| Formula | Space group | Method | Ionization energy [eV] |
|---|---|---|---|
| Ca₈Te₃GeO₁₆(100) surface | P2₁/m | ML-r2SCAN | 5.05 |